A (100)-oriented surface of Ca2ScPaO6 in P21/c was studied in ML-r2SCAN, where its E_vac − E_VBM equals 5.75 eV.

cerium(IV) oxide (CeO2) in P63mc was studied in ML-r2SCAN+U+rVV10, where its effective mass (holes) equals 2.12 mₑ.